Surrogate-model predictions for materials that may not exist (not calculations).

Within ML-r2SCAN+U and HSE06, Ca2Y3ScO8 (space group F-43m) is found to have a static permittivity of 12.6.
cubic Al1 Be4 Cu1 N9 Ta3 (space group No. 206) was studied in ML-r2SCAN+rVV10 and HSE06, where its static permittivity equals 25.7.
Within ML-r²SCAN, monoclinic Cu2 Ga2 S3 Te1 (space group No. 5) is found to have a static permittivity of 11.0.
orthorhombic Cd1 Mg3 Se4 (space group No. 31) was studied in ML-r2SCANh, where its static permittivity equals 7.2.
monoclinic Ca3 Co10 O20 Sr2 (space group No. 7) was studied in ML-r2SCANh, where its static permittivity equals 14.8.
Within ML-r2SCAN+U and HSE06, Ca2GeVO6 (space group P21/c) is found to have a static permittivity of 26.9.
rhombohedral Mg1 N3 Sc1 Ti1 (space group No. 160) was studied in ML-r²SCAN, where its static permittivity equals 98.
Within ML-HSE06, LaGaN2 (space group P3121) is found to have a static permittivity of 21.9.
Within ML-r²SCAN, orthorhombic Br3 H4 N1 Sn1 (space group No. 62) is found to have a static permittivity of 18.2.
MgTiTeO6 (space group Ima2) was studied in ML-r²SCAN, where its static permittivity equals 19.7.
MnCr6Fe2Sn3Ir4O24 (space group I-4) was studied in ML-r2SCAN+U and HSE06, where its static permittivity equals 14.7.
Within ML-r2SCAN+U and HSE06, orthorhombic F5 Fe4 Se3 (space group No. 63) is found to have a static permittivity of 14.4.
Within ML-HSE06, monoclinic Mg2 O8 Te3 (space group No. 15) is found to have a static permittivity of 13.2.
monoclinic Ag1 Ga1 S1 Se1 (space group No. 9) was studied in ML-r2SCAN and r2SCAN+rVV10, where its static permittivity equals 9.7.
KBaRhF6 (space group F-43m) was studied in ML-r2SCAN and HSE06, where its static permittivity equals 7.2.
rhombohedral Cl1 Rh1 Se1 (space group No. 160) was studied in ML-HSE06+D3, where its static permittivity equals 9.8.
monoclinic Mg1 O8 Sr7 (space group No. 8) was studied in ML-r²SCAN, where its static permittivity equals 17.7.
Within ML-r2SCANh, Sr2GaTaO6 (space group Fm-3m) is found to have a static permittivity of 28.4.
orthorhombic Bi1 In1 S5 Sn2 (space group No. 36) was studied in ML-r²SCAN, where its static permittivity equals 54.5.
Within ML-r2SCAN, with HSE06's ε∞, orthorhombic Hf2 Mn1 O6 (space group No. 58) is found to have a static permittivity of 24.2.
Zn2(BO3)(OH) (space group P21) was studied in ML-r2SCAN+rVV10, where its static permittivity equals 5.30.
Within ML-r²SCAN, rhombohedral Hg1 Mg1 O2 (space group No. 166) is found to have a static permittivity of 7.9.
Within ML-r2SCAN and HSE06, tetragonal Bi1 In1 O6 Sn1 (space group No. 102) is found to have a static permittivity of 12.6.
rhombohedral La1 N1 O5 S2 Si1 Sr1 (space group No. 160) was studied in ML-r²SCAN, where its static permittivity equals 11.9.
Within ML-r2SCAN and r2SCAN+rVV10, tetragonal Al4 Cu1 Sb3 Te2 (space group No. 119) is found to have a static permittivity of 11.1.
Within ML-r2SCAN+U+rVV10 and HSE06, tetragonal Cl6 Cs4 Mn1 (space group No. 128) is found to have a static permittivity of 6.08.
trigonal Bi3 K2 Rb1 S6 (space group No. 164) was studied in ML-r2SCAN and r2SCAN+rVV10, where its static permittivity equals 35.8.
Within ML-r²SCAN, NdVO4 (space group I41/amd) is found to have a static permittivity of 10.9.
Within ML-r²SCAN, KTlCrO4 (space group Cmcm) is found to have a static permittivity of 15.7.
tetragonal Ag2 Ge1 Hg1 S4 (space group No. 121) was studied in ML-HSE06, where its static permittivity equals 11.7.
Ag2AlIO6 (space group R3) was studied in ML-r2SCAN and r2SCAN+rVV10, where its static permittivity equals 9.7.
LaY4Tl2BiO14 (space group P-1) was studied in ML-r²SCAN, where its static permittivity equals 18.1.